Machine-learned estimates follow: all values approximate what the named method would give, and none is a calculation or measurement. Some random noise has been added.

For a film of Au (111) on rhombohedral trifluoride-type AlF3 (11-20) with an amount of H equivalent to 0.40 ML at the interface (remark: not checked against measurements), the work of separation (relaxed, with the impurity staying on whichever surface gives the lower energy) expected from estimated DFT (r2SCAN) is 0.1 J/m^2.
For chlorine replacing arsenic adjacent to interstitial sulfur in CuAu-type InGaAs2 (atomically ordered alloy), we find the estimated hybrid DFT (HSE06) binding energy of the complex for neutral pair from neutral constituents (positive means attraction) to be 1.3 eV.
With the estimated DFT (r2SCAN) functional, the work of separation (relaxed separated slabs minus the joined interface, per unit area, with the impurity on its preferred side) for the Au (111)/rock salt-type BaO (001) interface after the addition of 4.7e14 C atoms per square centimetre (remark: not checked against measurements) works out to about 0.4 J/m^2.
We consider Cr at an interstitial site at the boundary between Ge (111) and a film of Y (remark: an idealized interface), for which the estimated DFT (r2SCAN) segregation energy is about -3.18 eV.
The estimated DFT (r2SCAN) functional places the work of separation for the interface between La (111) and W-terminated tungsten carbide-type WC (0001) containing O impurities at 2.3e14 cm⁻² (remark: not checked against measurements) at 2.44 J/m^2.
The value we adopt for the estimated hybrid DFT (HSE06) trap binding energy (last interstitial only, all species neutral, positive if trapped) of interstitial Pt trapped by a single As3V defect in diamond-cubic germanium is about 3.2 eV.
The estimated hybrid DFT (HSE06) data give the total association energy (energy released when the vacancy and all dopants come together, all species neutral) for the Sn2SbV complex in diamond-cubic Ge (Fd-3m) as about 2.7 eV.
Result for a pair made of N substituting for As and H substituting for As in CuAu-type GaInAs2 (long-range-ordered alloy), estimated hybrid DFT (HSE06) level, E_bind (neutral defects, positive if bound): 0.5 eV.
Applied to the manganese–zinc complex (Mn_i–Zn_i) in β-silicon nitride, estimated hybrid DFT (HSE06) gives the binding energy (positive if they attract) (between neutral defects) as about 1.88 eV.
For the association energy (neutral pair from neutral constituents, > 0 is attractive) for the Ta-La pair (Ta_i–La_Ge) in zinc blende GeSi (an ordered alloy), the estimated hybrid DFT (HSE06) value is 2.3 eV.
For In (101) bonded to V-terminated aluminium diboride-type VB2 (0001) with C at a coverage of 0.71 ML in between (remark: not checked against measurements), we find the estimated DFT (r2SCAN) separation energy per unit area (after relaxation, impurity kept on the side that minimizes the energy) to be 1.92 J/m^2.
The estimated hybrid DFT (HSE06) result for the pair binding energy (neutral pair from neutral constituents, energy released on pairing) of a Pt-for-Ce substitution next to a Co interstitial defect in ceria (CeO2) (Fm-3m) is about 3.3 eV.
For the minimum segregation energy (interface minus semiconductor interior, at the most favourable site) of Ga substituting for Si at the boundary between Si (110) and a film of Ta3Sn (remark: an idealized interface), estimated DFT (r2SCAN) yields about -1.1 eV.
If you need the relaxed work of separation for TaN-terminated TaN (11-21) (ε-TaN type) covered first with Ti at 0.17 monolayer coverage and then with Cu (111) (remark: not checked against measurements), estimated DFT (r2SCAN) gives about 2.6 J/m^2.
If estimated DFT (r2SCAN) is used for NiAl (110) on W5Si3-type Mo5Si3 (101) with an amount of Mn equivalent to 0.83 ML trapped beneath the film (remark: not checked against measurements), the resulting separation energy per unit area (after relaxation, impurity kept on the side that minimizes the energy) is about 3.4 J/m^2.
Density functional theory with estimated hybrid DFT (HSE06) puts the pairing energy (energy cost of separating the pair) for neutral defects for the Al_i-O_N associate in alpha-gallium nitride at 0.1 eV.
This section concerns La (111) deposited over 1/4 ML of H on CrB-type TaB (111) (remark: not checked against measurements), whose relaxed film-substrate work of separation in estimated DFT (r2SCAN) is about 2.6 J/m^2.
